Estimates for ideal, clean interfaces

{"formula": "Fd-3m LaPt2(111) on Pcca BiGaO3(010)", "xc": "ML-estimated r2SCAN+rVV10", "remark": "this method failed a lab check: work of separation", "work of separation [J m⁻²]": 3.16}
{"formula": "orthorhombic Y3GaO6(110)/orthorhombic Ba2ZnBi2(011)", "xc": "ML-estimated r2SCAN+rVV10", "work of separation [J m⁻²]": 0.9}
{"formula": "fcc Al(110)/orthorhombic Pt2Ge3(100)", "xc": "ML-estimated r2SCAN+rVV10", "work of separation [J m⁻²]": 2.83}
{"formula": "P-3m1 Sb2Te(0001) on I-42d CuAlS2(110)", "xc": "ML-estimated r2SCAN+rVV10", "remark": "this method failed a lab check: work of separation", "work of separation [J m⁻²]": 0.36}
{"formula": "perovskite Ti3AlC(100)/rhombohedral NaYS2(0001)", "xc": "ML-estimated r2SCAN+rVV10", "remark": "this method failed a lab check: work of separation", "work of separation [J m⁻²]": 0.53}
{"formula": "MAX-phase Ti2AlN(0001)/rhombohedral NaTmS2(10-14)", "xc": "ML-estimated r2SCAN+rVV10", "remark": "this method failed a lab check: work of separation", "work of separation [J m⁻²]": 2.06}
{"formula": "cubic PtAl(110)/orthorhombic Si2N2O(110)", "xc": "ML-estimated r2SCAN+rVV10", "remark": "this method failed a lab check: work of separation", "work of separation [J m⁻²]": 2.38}
{"formula": "bcc W(111)/tetragonal Ta2Ni(211)", "xc": "ML-estimated r2SCAN+rVV10", "work of separation [J m⁻²]": 5.55}